Surrogate-model predictions

| formula | method | remark | work of separation [J/m²] |
|---|---|---|---|
| WN(101̄0) [P6̄m2] grown on SnO₂(100) [P4₂/mnm] | ML-estimated r²SCAN+rVV10 | this method failed a lab check: work of separation | 0.6 |